According to ML-HSE06 with spin–orbit coupling, In0.375Ga0.625As0.3125Sb0.6875/InP on GaSb(001) (remark: this method failed a lab check) has a valence-band edge of In0.375Ga0.625As0.3125Sb0.6875 above that of InP of 0.7 eV.